These calculated values have been blurred a little, so none is exact.

For reference, the approximate HSE06 pair binding energy for n-type limit, EF = Ec (isolated defects minus complex) for Li on Ga's site next to Zn on Ga's site in beta-Ga2O3 (C2/m) is about -0.71 eV.
Based on approximate r²SCAN, the pair binding energy for F_O^• + Sr_Hf^• → (F_O–Sr_Hf)^•• (isolated defects minus complex) for the F-Sr pair (F_O–Sr_Hf) in ferroelectric orthorhombic HfO2 (remark: the host may rearrange around F_O–Sr_Hf(+2); the host may rearrange around Sr_Hf(+1)) is estimated at about 0.76 eV.
Evaluating the pair binding energy for H_i^• + N_i′ → (H_i–N_i)^× (isolated defects minus complex) for the H-N pair (H_i–N_i) in Si with approximate HSE06 gives 2.71 eV.
Approximate PBE0 puts the pair binding energy for La_Zr′ + N_O^•••• → (La_Zr–N_O)^••• (isolated defects minus complex) for the La-N pair (La_Zr–N_O) in monoclinic ZrO2 (P2_1/c, No. 14) at 1.05 eV.
For the B-Cd pair (B_Ga–Cd_Ga) in GaN, we find the approximate HSE06 pair binding energy for B_Ga^× + Cd_Ga′ → (B_Ga–Cd_Ga)′ (isolated defects minus complex) to be about 0.18 eV.
